Calculated results with some random noise added

Calculations on an extra F atom between lattice sites as a nearest neighbour of the V_Si defect in 4H-SiC with approximate HSE06 (remark: v_Si–F_i can rearrange into a lower defect) yield a CBM-referenced depth of ε(-2/-3) of 0.23 eV.
Calculations on a nearest-neighbor pair of an extra, interstitial N atom and S in place of one N atom in wurtzite AlN [P63mc] with approximate HSE06 (remark: the host may rearrange around S_N–N_i(+2)) yield a +2/+1 thermodynamic level below the CBM of 4.06 eV.